Estimated by a model fitted to DFT

- cubic LaSn3(110) on cubic CdF2(111): ML-predicted r²SCAN+rVV10 (remark: this method failed a lab check: work of separation) ideal work of separation 1.3 J/m^2
- cubic GeTe(110) on tetragonal MgSiAs2(100): ML-predicted r²SCAN+rVV10 ideal work of separation 0.6 J/m^2
- R-3m RbErO2(0001) on P63/mmc Al5C3N(0001): ML-predicted r²SCAN+rVV10 ideal work of separation 0.3 J/m^2
- I-42d ZnGeP2(100) on Fm-3m CaO(100): ML-predicted r²SCAN+rVV10 ideal work of separation 0.5 J/m^2